crystal & space group & case & functional & remark & result \\
\hline
Al$_2$Si$_5$C$_5$N$_2$ & R3m, No. 160 & - & ML-r2SCAN & - & estimated band gap 1.7 eV \\
In$_{0.25}$Al$_{0.375}$Ga$_{0.375}$P–Al$_{0.1875}$Ga$_{0.8125}$As$_{0.625}$P$_{0.375}$ heterointerface, coherently strained to (110)-oriented AlP & - & - & ML-HSE06 + spin-orbit coupling & this method failed a lab check & hole barrier from the first layer into the second -0.5 eV \\
amorphous SiO2/HfO2 with an oxide layer of Sn, at 10.9×10¹⁴ cations/cm² & - & - & ML-r2SCAN & a learned potential made the glass; this method failed a lab check; the HfO2 is largely crystalline & threshold shift -0.02 V \\
AlGaN (50% Al)–In$_{0.0625}$Al$_{0.6875}$Ga$_{0.25}$N heterointerface, coherently strained to (10$\bar{1}$0)-oriented ZnO & - & - & ML-HSE06 + spin-orbit coupling & this method failed a lab check & electron barrier from the first layer into the second 0.0 eV \\
1L PtSe$_2$/Sc(0001) & - & - & ML-r2SCAN+rVV10 & - & unrelaxed work of separation 3.8 J/m² \\
HfCo2Si2 & I4/mmm & Co and Si on each other's sites, charge: 0 & ML-r2SCAN & - & energy to exchange two nearby atoms 2.8 eV \\
trigonal PtS$_2$(0001) with a cubic CdTe(110) overlayer & - & - & ML-r2SCAN+rVV10 & this method failed a lab check & work of separation 0.2 J/m² \\
Au$_2$Al$_{13}$ & P$\bar{1}$, No. 2 & - & ML-r2SCAN & - & bulk modulus 99 GPa \\
CdZnSi$_2$P$_4$ & I$\bar{4}$, No. 82 & Cr$_{Cd}$ center & an ML model of the study of a defect (r2SCAN, against HSE06's band edges) & further charges may be stable & defect's formation energy in mid-gap, under the growth that favours it 0.8 eV \\
a-SiO$_2$/a-HfO$_2$ interface with BiO_x interlayer (Bi dose 3.6×10¹⁴ cm⁻²) & - & - & ML-r2SCAN & a learned potential made the glass; this method failed a lab check; the HfO2 is largely crystalline & threshold shift -0.72 V \\
InGeO$_3$ & P$\bar{3}$1m, No. 162 & N$_{O}$ center & ML-r2SCAN with HSE06 band edges & further charges may be stable & transition level above valence band (0/-1) 1.8 eV \\
monoclinic InGa$_3$N$_4$(010) [wurtzite (11-20)] on a trigonal La$_2$O$_3$(0001) substrate & - & - & ML-r2SCAN+rVV10 with HSE06 band edges & - & valence offset (film less substrate) 1.3 eV \\
(NO)(PF5)(PF6) & P1 & - & ML-r2SCAN+rVV10 & - & formation energy -2.4 eV per atom \\
Sc3NbMn8 & P1 & - & ML-r2SCAN & - & shear modulus 65 GPa \\
Cm InGa3N4(010) [wurtzite (11-20)] on P63/mmc SrCuAs(10-10) & - & - & ML-r2SCAN+rVV10 with HSE06 band edges & - & valence offset (film less substrate) -2.1 eV \\
InCu$_3$S$_2$ & R$\bar{3}$m, No. 166 & - & ML-r2SCAN & - & electronic permittivity by r2SCAN 10 \\
SrTh$_3$N$_4$ & R$\bar{3}$m, No. 166 & - & ML-r2SCAN & - & bulk modulus 149 GPa \\
Li$_2$SnO$_3$ & Fddd, No. 70 & (031) face & ML-r2SCAN & - & ionization energy 6.0 eV \\
Sc$_2$TiMnAlMoO$_{11}$ & Cmmm, No. 65 & - & ML-r2SCAN & - & formation energy -3.0 eV per atom \\
amorphous Ba2Y2O5 on monolayer WSe2 & - & - & ML-r2SCAN with hybrid band edges & a learned potential made the glass; this method failed a lab check & electron barrier 2.7 eV \\
BaGe2O4·3H2O & P-1 & - & ML-r2SCAN and r2SCAN+rVV10 & - & electronic permittivity 2.7 \\
CaCo5Re3Sn6 & R-3m & - & ML-r2SCAN & - & plasma frequency 2.0 eV \\
WB$_6$Se$_{12}$ & Pnnm, No. 58 & (211) face & ML-r2SCAN & - & ionization energy 5.4 eV \\
trigonal MgAl$_2$C$_2$(10$\bar{1}$1) with a cubic NaF(100) overlayer & - & - & ML-r2SCAN+rVV10 & this method failed a lab check & work of separation 0.6 J/m² \\
NiAl(110) on La2O3(0001) (A-type sesquioxide structure) & - & - & ML-r2SCAN+rVV10 & this method failed a lab check & work of separation 1.1 J/m² \\
amorphous Pb46Ta26Si15Ti13 oxide & - & - & ML-r2SCAN & a learned potential made the glass & static dielectric constant 19 \\
YGa2Zn & P-3m1 & - & ML-r2SCAN & - & bulk modulus 79 GPa \\
MoNi$_3$/Ge(110) metal-semiconductor junction & - & - & ML-r2SCAN & - & interface energy 0.6 J/m² \\
CdZn$_3$(CO$_3$)$_4$ & R32, No. 155 & - & ML-r2SCAN & - & hole mass 3.2 m_e \\
RbLuMnO$_3$ & Cmcm, No. 63 & - & ML-HSE06 & - & estimated band gap 2.9 eV \\
Cs$_2$ErInBr$_6$ & Fm$\bar{3}$m, No. 225 & - & ML-r2SCAN+rVV10 & - & electron effective mass 0.9 electron masses \\
Mg$_5$B$_6$O$_2$ & R$\bar{3}$m, No. 166 & - & ML-r2SCAN & without LO-TO splitting & highest zone-center phonon 892 cm⁻¹ \\